Task: estimate the ML-r2SCAN with HSE06 band edges result for the interface between BeCu and 3C-SiC (100) (remark: this method failed a lab check).
Answer: electron barrier 0.44 eV

Q: What does ML-r2SCAN with HSE06 band edges give for the interface between WC and AlGaN2 (10-10) (remark: this method failed a lab check)?
A: The electron barrier is 1.81 eV.

Task: estimate the ML-r2SCAN with HSE06 band edges result for the interface between InBi and ZnO (0001) (remark: this method failed a lab check).
Answer: electron barrier -0.35 eV

Q: What does ML-r2SCAN with HSE06 band edges give for Gd5Si3 on ZnO(0001) (remark: this method failed a lab check; 4f levels left out)?
A: The electron barrier is -0.56 eV.